Estimated by a model fitted to DFT

Task: estimate the ML-predicted HSE result for Be on In's site next to Ti on Zn's site in InGaZnO4 (P2/m) (an ordered alloy) (remark: shallow levels aren't counted).
Answer: (+2/+1) level relative to the valence band maximum 0.17 eV

Task: estimate the ML-HSE result for a pair made of Cr at an interstitial site and O at an interstitial site in diamond cubic Si (Fd-3m).
Answer: binding energy (Cr_i^{×} + O_i^{×} -> (Cr_i-O_i)^{×}, > 0 is attractive) 0.55 eV

Task: estimate the ML-HSE result for a pair made of N at an interstitial site and vanadium at an interstitial site in cubic ZnTe (remark: shallow levels aren't counted).
Answer: (+1/0) level's depth below the conduction band minimum 1.58 eV

Q: What does estimated HSE give for a pair made of a Si vacancy and Li at an interstitial site in sinoite (Si2N2O)?
A: The binding energy (V_Si′′ + Li_i^{•} -> (V_Si-Li_i)′, > 0 is attractive) is 3.51 eV.

Q: What does ML-estimated HSE give for a pair made of Y on the Hf site and N at an interstitial site in ordered Hf0.5Zr0.5O2 (Pc) (ordered alloy)?
A: The binding energy (Y_Hf′ + N_i^{•••} -> (Y_Hf-N_i)^{••}, > 0 is attractive) is 0.79 eV.

Q: What does surrogate HSE give for a pair made of B on the Zr site and Ca on the Zr site in monoclinic ZrO2 (P21/c)?
A: The binding energy (B_Zr^{•} + Ca_Zr^{×} -> (B_Zr-Ca_Zr)^{•}, > 0 is attractive) is 1.55 eV.

Q: What does ML-predicted HSE give for a pair made of Ag on the B site and Na on the B site in cubic BAs (F-43m) (remark: shallow levels aren't counted)?
A: The (+1/0) level relative to the valence band maximum is 0.22 eV.

Task: estimate the surrogate HSE result for a pair made of In on the La site and W on the La site in A-type La2O3 (remark: shallow levels aren't counted).
Answer: (+2/+1) level relative to the valence band maximum 3.01 eV

Q: What does ML-HSE give for P on Si's site next to interstitial Mn in β-Si3N4 (P63/m) (remark: shallow levels aren't counted)?
A: The (+1/0) level relative to the valence band maximum is 2.95 eV.

Q: What does ML-HSE give for a pair made of Lu on the Sn site and Ta on the Sn site in α-SnO (P4/nmm)?
A: The binding energy (Lu_Sn′ + Ta_Sn^{•} -> (Lu_Sn-Ta_Sn)^{×}, > 0 is attractive) is 0.31 eV.

Q: What does ML-HSE give for F on O's site next to interstitial Li in theta-Al2O3 (C2/m)?
A: The binding energy (F_O′ + Li_i^{•} -> (F_O-Li_i)^{×}, > 0 is attractive) is 1.44 eV.

Task: estimate the ML-predicted HSE result for a pair made of Li on the W site and Mg on the W site in tungstenite (WS2) (P63/mmc) (remark: shallow levels aren't counted).
Answer: (-2/-3) level's depth below the conduction band minimum 0.23 eV

Task: estimate the ML-predicted HSE result for a pair made of F on the As site and S on the As site in zincblende GaAs (F-43m).
Answer: binding energy (F_As^{×} + S_As^{•} -> (F_As-S_As)^{•}, > 0 is attractive) 0.54 eV

Task: estimate the ML-r²SCAN result for Be migration by the vacancy mechanism in YOF (R-3m) (rhombohedral, on Y's site, paired with a vacancy of Y, charge -4).
Answer: migration barrier 2.32 eV

Task: estimate the ML-HSE result for Mg on Hf's site next to interstitial Co in monoclinic HfO2 (P21/c).
Answer: binding energy (Mg_Hf′′ + Co_i^{•••} -> (Mg_Hf-Co_i)^{•}, > 0 is attractive) 2.59 eV

Task: estimate the ML-estimated HSE result for a pair made of B on the Si site and Cl at an interstitial site in 4H-SiC (remark: shallow levels aren't counted).
Answer: (+1/0) level relative to the valence band maximum 0.03 eV